Machine-learning estimates, not calculations

According to surrogate r²SCAN+rVV10, a Fe (110)/Sr-terminated SrHfO3 (010) stack (remark: this method failed a lab check: a work of adhesion's change between two substrates) has an ideal work of separation of 1.45 J/m2.
According to surrogate r²SCAN+rVV10, Cmmm BiTi8O7(010) on R-3m Sb(0001) has an ideal work of separation of 0.65 J/m2.
At the surrogate r²SCAN+rVV10 level, the CaO (100)/Rb2PtCl6 (110) interface shows an ideal work of separation of 0.27 J/m2.
At the surrogate r²SCAN+rVV10 level, the YPd3 (110)/BP (110) interface (remark: this method failed a lab check: work of separation) shows an ideal work of separation of 2.71 J/m2.